In place of calculations or measurements, all entries below give a machine-learned model's estimate of what the named method would yield. Some random noise has been added.

Method: surrogate r²SCAN; property: relaxed separation work (lower of the values for leaving the impurity on the film or on the substrate); structure: the Os(0001)/Nb2O5(111) interface after the addition of C at 0.62 monolayer coverage (remark: not checked against measurements); value: about 1.37 J m-2.
The total neutral-cluster binding energy that surrogate HSE assigns to a vacancy with three Mg and one B on neighbouring lattice sites in Si-I is 5.28 eV.
The predicted segregation energy (final minus initial energy as the dopant leaves the semiconductor interior for the best interface site) for the Cr (bcc)/SiGe(110) heterointerface hosting Ta at an interstitial site (remark: an idealized interface), using surrogate r²SCAN, is -2.7 eV.
The surrogate HSE number for the stepwise interstitial binding energy of a vacancy whose nearest neighbours include two Zn in diamond cubic Si (Fd-3m) after capturing one Zn atom in an interstitial position (remark: all defects neutral) is 3.3 eV.
For a tungsten interstitial defect next to a selenium substitutional in diamond-cubic Ge (Fd-3m), surrogate HSE gives the association energy (positive means attraction) for neutral pair from neutral constituents as about 0.7 eV.
In the surrogate r²SCAN description of an extra Au atom between lattice sites located at the Ge(110)/CaGe boundary (remark: an idealized interface), the segregation energy (dopant energy at the best interface site minus that inside the semiconductor) is about -1.6 eV.
